Machine-learning estimates, not calculations

| formula | functional | remark | work of separation W$_{sep}$ [J m⁻²] |
|---|---|---|---|
| I41/amd YSi2(001) on Fm-3m Pd(110) | surrogate r2SCAN+rVV10 | - | 4.51 |
| tetragonal NbAs(103)/orthorhombic Pd$_{3}$S(111) interface | surrogate r2SCAN+rVV10 | - | 2.5 |
| tetragonal TiAl$_{3}$(112)/cubic CuBr(110) interface | surrogate r2SCAN+rVV10 | this method failed a lab check: work of separation | 1.25 |
| orthorhombic TaNi$_{3}$(100)/cubic YB$_{12}$(111) interface | surrogate r2SCAN+rVV10 | - | 5.9 |
| orthorhombic FeSe$_{2}$(010)/orthorhombic Rh$_{2}$S$_{3}$(010) interface | surrogate r2SCAN+rVV10 | - | 1.66 |
| I-42d ZnSnP2(100) on F-43m GaP(110) | surrogate r2SCAN+rVV10 | - | 0.91 |
| cubic Pt(100)/orthorhombic Pt$_{3}$Ge$_{2}$(001) interface | surrogate r2SCAN+rVV10 | - | 3.32 |
| cubic KCl(100)/cubic Ca$_{3}$BiN(100) interface | surrogate r2SCAN+rVV10 | - | 0.41 |
| hexagonal CuS(0001)/rhombohedral LaCuO$_{2}$(01-12) interface | surrogate r2SCAN+rVV10 | this method failed a lab check: work of separation | 0.86 |
| tetragonal TiSb$_{2}$(112)/hexagonal Lu(0001) interface | surrogate r2SCAN+rVV10 | - | 2.54 |
| hexagonal MoP(0001)/orthorhombic OsSb$_{2}$(101) interface | surrogate r2SCAN+rVV10 | this method failed a lab check: work of separation | 3.53 |
| cubic HoS(100)/monoclinic Ta$_{2}$O$_{5}$(110) interface | surrogate r2SCAN+rVV10 | this method failed a lab check: work of separation | 1.45 |